At the ML-DFT (r2SCAN) level, Ga3In2Al8ZrLa18 [P3m1] shows a reflectance at 450 nm of 59 %.